Estimates, from a fitted model

Columns: ML-estimated total thermal conductivity [W m⁻¹ K⁻¹]; ML-estimated characteristic Debye temperature [kelvins]; ML-estimated highest Raman-active frequency [cm-1]; ML-estimated atomic volume [Å³]
Mn2GeMo is 11.9 424 280 13.38
Na2ZrSO6 is 2.41 486 1200 12.60
LiIn5S8 is 2.39 257 380 22.0
GeP2H18C4.2Si1.8F4 is 1.57 252 2800 10.87
Ca2Mg8SiSn4 is 2.46 354 260 25.4
Ba3Ga2O6 is 1.97 314 700 16.95
Ba3Zr2Se7 is 0.69 224 260 29.5
Mn5Al2Sb6 is 8.6 258 270 22.6
Co1.45Yb0.55Si2O7 is 4.60 546 1000 11.23
CsBiTe2 is 0.57 145 120 40.3
Ga0.15In1.85Se3 is 1.08 185 260 28.0
Ta2PtS6 is 14.9 236 410 19.25
YLuAg2F8 is 1.21 288 490 13.79
LaO is 42.8 357 300 17.13
GeMnS3 is 2.75 262 430 20.7